Estimates for ideal, clean interfaces

When a ZrSi(001) [Cmcm]/Cu₂CdSiS₄(010) [Pmn2₁] stack is calculated with ML-estimated r2SCAN+rVV10 (remark: this method failed a lab check: work of separation), the work of separation W_sep is 1.31 J m⁻².

We ran ML-estimated r2SCAN+rVV10 on a ThSe(100) [Fm3̄m]/MnSb(101̄0) [P6₃/mmc] stack and found that its work of separation W_sep is 1.45 J m⁻².

We ran ML-estimated r2SCAN+rVV10 on an Os(0001) [P6₃/mmc]/AcOBr(001) [P4/nmm] stack (remark: this method failed a lab check: work of separation) and found that its work of separation W_sep is 0.37 J m⁻².

We ran ML-estimated r2SCAN+rVV10 on P63/mmc Ti2AlN(0001) on P-3m1 La2O3(01-11) (remark: this method failed a lab check: work of separation) and found that its work of separation W_sep is 1.7 J m⁻².

When P63/mmc Co(10-10) on I4/mmm In(101) is calculated with ML-estimated r2SCAN+rVV10, the work of separation W_sep is 2.52 J m⁻².

When Ca(001) in contact with V-terminated V₂AlC(0001) is calculated with ML-estimated r2SCAN+rVV10 (remark: this method has passed no lab check, and failed one on pairs that react), the work of separation W_sep is 2.11 J m⁻².

We ran ML-estimated r2SCAN+rVV10 on a Pr₂O₂Te(103) [I4/mmm]/AlSb(110) [F4̄3m] stack and found that its work of separation W_sep is 0.77 J m⁻².

We ran ML-estimated r2SCAN+rVV10 on P63/mmc NiSb(10-10) on P63/m Nb3Te4(10-10) and found that its work of separation W_sep is 1.02 J m⁻².